Q: What does ML-r2SCAN+rVV10 give for K2S(110) [Fm-3m] with a LiTa3O8(110) [C2/c] overlayer (remark: this method failed a lab check)?
A: The work of separation (WoS) is 0.88 J/m².

Q: What does ML-r2SCAN+rVV10 give for InN(10-10) [P63mc] with a HoTe(100) [Fm-3m] overlayer (remark: this method failed a lab check)?
A: The work of separation (WoS) is 1.98 J/m².

Q: What does ML-r2SCAN+rVV10 give for Pr2O2Te(102) [I4/mmm] with a Sc2Si2O7(110) [C2/m] overlayer (remark: this method failed a lab check)?
A: The work of separation (WoS) is 0.99 J/m².

Q: What does ML-r2SCAN+rVV10 give for Pnnm InS(010) on Fd-3m La2Zr2O7(110) (remark: this method failed a lab check)?
A: The work of separation (WoS) is 0.69 J/m².

Task: estimate the ML-r2SCAN+rVV10 result for SiC(111)A [F-43m] with a WN(0001) [P-6m2] overlayer, lattice match 2 (remark: this method failed a lab check).
Answer: work of separation (WoS) 5.99 J/m²

Task: estimate the ML-r2SCAN+rVV10 result for Fm-3m CaSe(100) on Fm-3m Pd(111) (remark: this method failed a lab check).
Answer: work of separation (WoS) 1.63 J/m²

Task: estimate the ML-r2SCAN+rVV10 result for Zr2N2S(0001) [P63/mmc] with a Ba3P4(110) [Fdd2] overlayer (remark: this method failed a lab check).
Answer: work of separation (WoS) 0.74 J/m²

Task: estimate the ML-r2SCAN+rVV10 result for AlGaN2(010) [Pmc21] [wurtzite (10-10)] with a ZrRu(111) [Pm-3m] overlayer (remark: this method failed a lab check).
Answer: work of separation (WoS) 3.03 J/m²

Q: What does ML-r2SCAN+rVV10 give for ZnO(0001)B [P63mc] with a ZnSiAs2(110) [I-42d] overlayer, lattice match 2 (remark: this method failed a lab check)?
A: The work of separation (WoS) is 1.43 J/m².

Q: What does ML-r2SCAN+rVV10 give for R-3m LaCuO2(11-20) on R-3c AlF3(11-20) (remark: this method failed a lab check)?
A: The work of separation (WoS) is 0.83 J/m².

Q: What does ML-r2SCAN+rVV10 give for AlInSb2(112) [P-4m2] [zincblende (110)] with a Cu3TaSe4(110) [P-43m] overlayer (remark: this method failed a lab check)?
A: The work of separation (WoS) is 0.66 J/m².

Task: estimate the ML-r2SCAN+rVV10 result for Y2Ge2O7(001) [P43212] with a TiN(100) [Fm-3m] overlayer (remark: this method failed a lab check).
Answer: work of separation (WoS) 1.26 J/m²

Task: estimate the ML-r2SCAN+rVV10 result for InP(110) [F-43m] with a V2C(010) [Pbcn] overlayer (remark: this method failed a lab check).
Answer: work of separation (WoS) 2.72 J/m²

Task: estimate the ML-r2SCAN+rVV10 result for Ag2O3(010) [Fdd2] with a Li2S(110) [Fm-3m] overlayer (remark: this method failed a lab check).
Answer: work of separation (WoS) 2.69 J/m²

Task: estimate the ML-r2SCAN+rVV10 result for InGaP2(100) [P-4m2] [zincblende (110)] with a CdF2(110) [Fm-3m] overlayer, lattice match 3 (remark: this method failed a lab check).
Answer: work of separation (WoS) 1.32 J/m²

Q: What does ML-r2SCAN+rVV10 give for SnTe(100) [Fm-3m] with a BeTe(110) [F-43m] overlayer (remark: this method failed a lab check)?
A: The work of separation (WoS) is 0.26 J/m².

Task: estimate the ML-r2SCAN+rVV10 result for P63mc BeO(10-10) on P42/mnm ZnF2(101) (remark: this method failed a lab check).
Answer: work of separation (WoS) 1.30 J/m²

Q: What does ML-r2SCAN+rVV10 give for LaAlO3(10-14) [R-3c] with a SrSiO3(100) [C2/c] overlayer (remark: this method failed a lab check)?
A: The work of separation (WoS) is 1.07 J/m².

Q: What does ML-r2SCAN+rVV10 give for Ge(110) [Fd-3m] with a HgCdTe2(001) [P-4m2] [zincblende (100)] overlayer (remark: this method failed a lab check)?
A: The work of separation (WoS) is 0.76 J/m².

Task: estimate the ML-r2SCAN+rVV10 result for R-3m TlBiTe2(0001) on P63/mmc Li3As(10-10) (remark: this method failed a lab check).
Answer: work of separation (WoS) 0.56 J/m²

Task: estimate the ML-r2SCAN+rVV10 result for SrBi2Ta2O9(100) [Cmc21] with a MgTe2O5(001) [Pbcn] overlayer (remark: this method failed a lab check).
Answer: work of separation (WoS) 0.63 J/m²

Task: estimate the ML-r2SCAN+rVV10 result for BiVO4(010) [C2/c] with an AgCuS(010) [Cmcm] overlayer (remark: this method failed a lab check).
Answer: work of separation (WoS) 0.50 J/m²

Q: What does ML-r2SCAN+rVV10 give for I-42d AgInS2(101) on P21/c Ba3As14(001) (remark: this method failed a lab check)?
A: The work of separation (WoS) is 0.53 J/m².

Q: What does ML-r2SCAN+rVV10 give for HfO2(101) [P42/nmc] with a ZnTe(110) [F-43m] overlayer (remark: this method failed a lab check)?
A: The work of separation (WoS) is 0.40 J/m².

Task: estimate the ML-r2SCAN+rVV10 result for AlGaN2(010) [Pmc21] [wurtzite (10-10)] with a Mg(0001) [P63/mmc] overlayer, lattice match 3 (remark: this method failed a lab check).
Answer: work of separation (WoS) 1.84 J/m²

Q: What does ML-r2SCAN+rVV10 give for Cu2CdSiSe4(010) [Pmn21] with a K3Sb(0001) [P63/mmc] overlayer (remark: this method failed a lab check)?
A: The work of separation (WoS) is 0.43 J/m².

Task: estimate the ML-r2SCAN+rVV10 result for F-43m TaRuSb(110) on Cm ScAl3N4(010) [wurtzite (11-20)] (remark: this method failed a lab check).
Answer: work of separation (WoS) 2.03 J/m²

Task: estimate the ML-r2SCAN+rVV10 result for BaSb2O6(10-11) [P-31m] with a MgO(100) [Fm-3m] overlayer (remark: this method failed a lab check).
Answer: work of separation (WoS) 0.99 J/m²

Q: What does ML-r2SCAN+rVV10 give for Fm-3m NaI(100) on Ia-3 Sc2O3(110) (remark: this method failed a lab check)?
A: The work of separation (WoS) is 0.51 J/m².

Task: estimate the ML-r2SCAN+rVV10 result for Rb2Se(110) [Fm-3m] with a SiGe(110) [F-43m] overlayer (remark: this method failed a lab check).
Answer: work of separation (WoS) 0.80 J/m²

Q: What does ML-r2SCAN+rVV10 give for CaS(100) [Fm-3m] with a ScS(100) [Fm-3m] overlayer (remark: this method failed a lab check)?
A: The work of separation (WoS) is 0.56 J/m².

Q: What does ML-r2SCAN+rVV10 give for C(100) [Fd-3m] with a Mo2GaC(0001) [P63/mmc] overlayer, lattice match 3 (remark: this method failed a lab check)?
A: The work of separation (WoS) is 5.45 J/m².